# Output of a DFT surrogate (not calculations)

Task: estimate the ML-r²SCAN+rVV10 with HSE06 band edges result for Pmn21 Cu3PSe4(010) on P-3m1 ZrSe2(0001).
Answer: valence offset (film less substrate) 0.25 eV

Q: What does ML-r²SCAN+rVV10 with HSE06 band edges give for β-Ag₂MoO₄(110) on top of cubic AlAs(110)?
A: The valence offset (film less substrate) is -1.34 eV.

Q: What does ML-r²SCAN+rVV10 with HSE06 band edges give for tetragonal Nd₂O₂Te(101) on top of trigonal SiO₂(011̄1), fit 3 (remark: 4f levels left out)?
A: The valence offset (film less substrate) is 4.54 eV.

Q: What does ML-r²SCAN+rVV10 with HSE06 band edges give for P21/c La2SiO5(010) on I4/mmm KrF2(112)?
A: The valence offset (film less substrate) is 1.83 eV.